Task: estimate the ML-r2SCAN with HSE06 band edges result for a N substitutional on O (N$_{O}$) in Dy1 O11 Sr2 V3 in P$\bar{1}$, no. 2 (growth conditions most conducive to defect formation) (remark: further charges may be stable).
Answer: formation energy with the Fermi level at midgap 3.06 eV

Q: What does ML-r2SCAN+rVV10 give for cubic cesium lead chloride (100)/cubic nickel monoaluminide (110) (remark: this method failed a lab check)?
A: The ideal work of separation is 0.59 J/m².

Task: estimate the ML model of a dielectric-dependent hybrid with spin–orbit coupling result for the PbZr$_{x}$Sn$_{1-x}$O$_{3}$ (x = 0.25)/BaHf$_{x}$Ti$_{1-x}$O$_{3}$ (x = 0.75) interface, coherently strained to (001)-oriented PbZr$_{0.25}$Sn$_{0.75}$O$_{3}$ (remark: this method failed a lab check).
Answer: barrier height for holes going from PbZr$_{0.25}$Sn$_{0.75}$O$_{3}$ to BaHf$_{0.75}$Ti$_{0.25}$O$_{3}$ 0.73 eV

Task: estimate the ML-DFT-r2SCAN result for the PtSi$_{3}$/amorphous zirconia interface (remark: a learned potential made the glass; this method failed a lab check).
Answer: effective metal work function 3.87 eV

Task: estimate the ML-r2SCAN+rVV10 with HSE06 band edges result for emplectite BiCuS$_{2}$(100) covered by cubic germanium(111), lattice match 2.
Answer: barrier height for holes going from Ge to BiCuS$_{2}$ 0.87 eV

Q: What does ML-DFT-r2SCAN give for the Ca1 Ga4 Pt2 (100) surface in Pnma, no. 62?
A: The E$_{vac}$ − E$_{F}$ is 3.22 eV.

Q: What does ML-DFT-r2SCAN give for the (100) surface of RhIrSb in F-43m?
A: The E$_{surf}$ is 1.74 J/m².

Q: What does ML-HSE06 with spin–orbit coupling give for the gallium arsenide/InAs$_{1-x}$P$_{x}$ (x = 0.375) interface, coherently strained to (001)-oriented GaAs (remark: this method failed a lab check)?
A: The barrier height for electrons going from GaAs to InAs$_{0.625}$P$_{0.375}$ is -0.41 eV.

Q: What does ML-r2SCAN with HSE06 band edges give for a S substitutional on F (SF) in F3 Mg1 Rb1 in P6$_{3}$/mmc, no. 194 (remark: further charges may be stable)?
A: The charge-state transition level (0/1−) referenced to the VBM is 5.26 eV.

Task: estimate the ML-vdW-DF-cx result for Hg1 Mg2 Te3 in Fddd, no. 70.
Answer: estimated E$_{g}$ 0.58 eV

Task: estimate the ML-r2SCAN+rVV10 result for the Fe1 Ti1 (100) surface in Fd$\bar{3}$m, no. 227.
Answer: E$_{vac}$ − E$_{F}$ 3.71 eV

Q: What does ML-r2SCAN+rVV10 give for the Ge7 In32 P24 Ru1 (001) surface in P1, no. 1?
A: The E$_{surf}$ is 0.84 J/m².

Q: What does ML-DFT-HSE06 give for a Ga substitutional on Sn (GaSn) in As4 Hg1 Mg1 Sn2 in I$\bar{4}$, no. 82 (remark: further charges may be stable)?
A: The charge-state transition level (1+/0) referenced to the VBM is 0.01 eV.

Task: estimate the ML-HSE06 with spin–orbit coupling result for the germanium/In$_{x}$Ga$_{1-x}$As (x = 0.1875) interface, coherently strained to (001)-oriented In$_{0.375}$Al$_{0.625}$As (remark: this method failed a lab check).
Answer: barrier height for holes going from Ge to In$_{0.1875}$Ga$_{0.8125}$As 0.57 eV

Q: What does ML-HSE06 with spin–orbit coupling give for In0.0625Ga0.9375As0.8125Sb0.1875/Hg0.5625Zn0.125Mg0.3125S0.875Se0.125 on GaAs(001) (remark: this method failed a lab check)?
A: The barrier height for holes going from In$_{0.0625}$Ga$_{0.9375}$As$_{0.8125}$Sb$_{0.1875}$ to Hg$_{0.5625}$Zn$_{0.125}$Mg$_{0.3125}$S$_{0.875}$Se$_{0.125}$ is 1.31 eV.

Task: estimate the ML-DFT-HSE06 result for ZnCo3(P2O7)2 in P21/c.
Answer: estimated E$_{g}$ 4.64 eV